Estimates, from a fitted model

ML-estimated electrical resistivity [microhm-centimetres]
Fe3CoO: 67
ZrCo2B2: 24.0
In3As: 64
Y0.9Tm2.1Ni: 126
Ti5.024Si2.504Al0.4342Mn0.0378: 98
SmZn4Co9 (No. 140): 55
Ti4Pd2O: 287
ErCoC: 128
ScSn6W6: 100
ErCo2B2N: 61
GdPdZn: 55
Sb3Pd5: 54
Eu2Ga3Ru (No. 194): 157
ErRh2GeSi: 54
Hf2TlN: 45.5
ZrNiGe: 237